monoclinic Cu2 La1 O4 (space group C2/c)
functional: ML-r²SCAN
energy separation to the next valence band of the same spin: 0.35 eV